Learned estimates of DFT results for possibly hypothetical materials (not first-principles results)

formula, symmetry, method, remark, "E_g (r2SCAN, no SOC) [eV]"
hexagonal HoGaPO, No. 194, ML-r²SCAN, 4f levels left out, 1.4
tetragonal Ba₄YAlW₂O₁₂, No. 123, ML-r²SCAN, -, 0.4
triclinic NaMo₃Pt₃I₁₃, No. 1, ML-r²SCAN, -, 1.2
triclinic SrPTeO₅, No. 2, ML-r²SCAN, -, 2.8
Ba2ScBr7, P-3c1, ML-r²SCAN, -, 3.2
triclinic Sr₇Hg₂In₃Te₁₂F₃, No. 1, ML-r²SCAN, -, 1.5
triclinic Al₁₆Cd₄Te₃As₁₆S, No. 2, ML-r²SCAN, -, 1.7
orthorhombic TlHg₃P₂Cl₃, No. 57, ML-r²SCAN, -, 1.9
monoclinic CsK₁₂Cu₆Po₂As₄Au₃, No. 3, ML-r²SCAN, -, 1.1
MgGaGdO4, Cmcm, ML-r²SCAN, -, 3.4
monoclinic ZrSnSiO₆, No. 14, ML-r²SCAN, -, 4.1
monoclinic BSeS, No. 6, ML-r²SCAN, -, 1.9
cubic SrIn₂Se₄, No. 227, ML-r²SCAN, -, 1.4
CsLaI4, P2/m, ML-r²SCAN, -, 2.9
trigonal Nb₃OBr₄Cl₃, No. 156, ML-r²SCAN, -, 1.0
trigonal Rb₃MgSn₂Cl₉, No. 164, ML-r²SCAN, -, 2.7